Every entry in this file is a machine-learned estimate of what the listed functional would return, not a calculated or measured result. Some random noise has been added.

Applied to one vanadium atom in place of a host N atom directly beside La occupying one Si site in orthorhombic Si2N2O, ML-HSE06 gives the neutral-state binding energy as 3.26 eV.
Within the ML-r2SCAN approximation, the work of separation for the Pd(001)/YTaO4(010) (M′-fergusonite structure) boundary decorated with 5.6e14 N atoms per square centimetre (remark: not checked against measurements) takes the value 0.5 J/m².
For a defect pair in InGaAs2 with one S atom in place of a host As atom next to Ge occupying one In site, the association energy (energy released on pairing, with all species neutral) at the ML-HSE06 level of theory is about -0.07 eV.
ML-HSE06 binding energy (neutral pair relative to its separate neutral parts, positive if bound) for the Nb_i defect immediately neighbouring the O monovacancy in BeO: 3.7 eV.
This section concerns an interstitial vanadium atom next to a single Cu atom replacing Si in Si, whose neutral-pair binding energy (positive when the pair is more stable than its separate neutral parts) in ML-HSE06 is about 2.6 eV.
Evaluating the neutral complex binding energy for substitutional Y on the W site in the first coordination shell of one F atom in an interstitial position in bulk 2H-WS2 with ML-HSE06 gives about 0.7 eV.
The table lists the ML-r2SCAN relaxed separation work for Cu(001) on ZrO2-ended cubic perovskite-type BaZrO3(001) with C at 3.4 atoms per nm² between them (remark: not checked against measurements) as 0.7 J/m².
The short answer is that the ML-r2SCAN+rVV10 interfacial work of separation for Ir(111) in contact with rutile-type RuO2(110) across an interface containing F at 0.50 monolayer coverage (remark: this method has passed no lab check, and failed one on pairs that react) is 1.3 J/m2.
With exchange and correlation described by ML-r2SCAN, the best-site segregation energy (interface minus semiconductor interior) for Zn at a site normally held by Si at the boundary between SiGe(001) and a film of amorphous Dy2O3 (remark: an idealized interface; a learned potential made the glass) is 0.15 eV.
ML-HSE06 | a single InV defect in silicon after capturing interstitial Ni | interstitial trapping energy (energy before capture minus energy after, neutral charge states throughout) | 2.4 eV
Result for the S_O substitutional defect and Se substituting for O side by side in SiO2 (P3221), ML-HSE06 level, neutral-state binding energy: -0.6 eV.
